Estimated by a model fitted to DFT

Within ML-r²SCAN+rVV10, the HfN(100)/Rb<sub>2</sub>HgO<sub>2</sub>(001) interface (remark: this method failed a lab check: work of separation) is found to have an ideal work of separation of 0.97 J/m^2.